Machine-learning estimates, not calculations

According to estimated r2SCAN+rVV10, TaBO4(110)/SrO2(001) has a work of interfacial separation of 0.42 J m⁻².
At the estimated r2SCAN+rVV10 level, SnSe2(0001)/BaCu2O2(100) shows a work of interfacial separation of 0.69 J m⁻².
At the estimated r2SCAN+rVV10 level, NbSi2(0001)/Ag2BaGeS4(110) (remark: this method failed a lab check: work of separation) shows a work of interfacial separation of 1.35 J m⁻².
According to estimated r2SCAN+rVV10, ZrB12(100)/Rh(100) has a work of interfacial separation of 5.45 J m⁻².